Surrogate-model predictions

| Crystal | Functional | Remark | Interface separation energy [J m⁻²] |
|---|---|---|---|
| P213 PdGa(111) on Pnma PtSi(100) | ML-estimated r2SCAN+rVV10 | - | 3.24 |
| LaCuO3(10-14)/SrHg(110) junction | ML-estimated r2SCAN+rVV10 | - | 2.92 |
| LuS(100)/Hf2Si(211) junction | ML-estimated r2SCAN+rVV10 | - | 1.79 |
| Pnma ZrPtGe(001) on P42/mnm SnO2(110) | ML-estimated r2SCAN+rVV10 | this method failed a lab check: work of separation | 2.04 |